Q: What does ML-r²SCAN give for a (101̄0) slab of calcium tantalum sulfide CaTa₃S₆ in P6₃/mcm?
A: The tensile surface stress τ averaged over in-plane directions is 0.31 N/m.

Q: What does ML-r²SCAN give for VPO₄ in P2₁/c?
A: The spacing of the two lowest conduction bands in the spin channel of the CBM is 0.01 eV.

Task: estimate the ML-r²SCAN result for the Er-Ni-Ga compound ErNiGa₂ in Cmcm.
Answer: lowest plasmon energy 14.8 eV

Task: estimate the ML-r²SCAN result for Ag₃Mg₃SiP₂ in P6̄2m.
Answer: interband contribution to ε2 at 0.75 eV 7.7